Machine-learning estimates, not calculations

estimated HSE06 gives a pair made of gallium at the silicon position and interstitial vanadium in 4H-SiC (remark: shallow levels aren't counted) a (+1/+2) level relative to the valence band maximum of 1.06 eV.